Formula  Space group  System  Method  Frequency ω at which the normalized cumulative κL reaches 90% [1/cm]
trigonal Ba1 Ir1 O6 Pt1  P312  absolute temperature 300 K  ML-DFT-r2SCAN  158
monoclinic PdCl2 (palladium dichloride)  C2/c  absolute temperature 300 K  ML-r2SCAN+rVV10  146
tetragonal Ag2 Ba1 Sn1 Te4  I-42m  absolute temperature 300 K  ML-r2SCAN+rVV10  71.6
trigonal As1 Br1 Se1  P3m1  absolute temperature 300 K  ML-r2SCAN+rVV10  116
monoclinic K6 O4 Zn1  Cc  absolute temperature 300 K  ML-DFT-r2SCAN  120
rhombohedral Al1 Fr1 I10 Mo2  R-3c  absolute temperature 300 K  ML-r2SCAN+rVV10  64.4
rhombohedral Cl18 Na2 Nb6 V1  R-3  absolute temperature 300 K  ML-r2SCAN+U  77
monoclinic Li2MoO4 (lithium orthomolybdate)  C2/c  absolute temperature 300 K  ML-DFT-r2SCAN  236
orthorhombic Co2 Lu1 O5  P21212  absolute temperature 300 K  ML-r2SCAN+U  148
rhombohedral O2 Tl2 Zn1  R3m  absolute temperature 300 K  ML-r2SCAN+rVV10  147
Nd2O2Se  P-3m1  at 300 K  ML-DFT-r2SCAN  133
orthorhombic C2 Cd1 Se4 Si1  Pmn21  absolute temperature 300 K  ML-DFT-r2SCAN  93
orthorhombic Ba1 Li1 Lu1 S3  Cmcm  absolute temperature 300 K  ML-r2SCAN+rVV10  139
monoclinic Bi2 S2 Se1  P21/c  absolute temperature 300 K  ML-r2SCAN+rVV10  85
monoclinic Mn1 O3 Rh1  C2/c  absolute temperature 300 K  ML-r2SCAN+U  194
orthorhombic As2 Ga4 O9  Pbam  absolute temperature 300 K  ML-DFT-r2SCAN  158